Machine-learning estimates, not calculations

wurtzite GaN, single C interstitial directly beside the N vacancy
functional: ML-HSE06
reaction energy gain for v_N(+1) + C_i(0) → v_N–C_i(+1): 2.03 eV

HfO2 (space group Pca21), As_Hf substitution next to magnesium substituting for hafnium
functional: ML-HSE06
energy gain upon As_Hf(+1) + Mg_Hf(-2) → As_Hf–Mg_Hf(-1): 0.66 eV

4H-SiC (space group P63mc), nearest-neighbor pair of antimony at a silicon site and phosphorus at a silicon site
functional: surrogate HSE06
binding energy (positive if they attract) (P_Si(+1) + Sb_Si(+1) + 2 e⁻ → P_Si–Sb_Si(0)): 0.15 eV

diamond cubic Si, Ag_Si-Na_i complex
functional: ML-estimated HSE06
binding energy of the 0 complex: 0.79 eV

alpha-quartz O2Si (space group P3221), Sb incorporated on the Si sublattice neighboring a vanadium interstitial defect
functional: ML-estimated HSE06
binding energy (positive if they attract) (Sb_Si(-1) + vanadium_i(0) → Sb_Si–vanadium_i(-1)): 1.42 eV

theta-Al2O3 (space group C2/m), P on the Al sublattice next to one Na atom in place of a host Al atom
functional: ML-HSE06
energy lowering upon pairing, Na_Al(-1) + P_Al(+2) → Na_Al–P_Al(+1): 1.58 eV

HfZrO4 (space group Pc), N on O's site next to Na on Zr's site, an ordered alloy
functional: ML-estimated HSE06
binding energy with pair and constituents neutral: 3.81 eV

beta-Ga2O3, C on the O sublattice in the first coordination shell of one C atom in an interstitial position
functional: ML-HSE06
pair binding energy for a Fermi level at the host's own trapped hole's level: -1.98 eV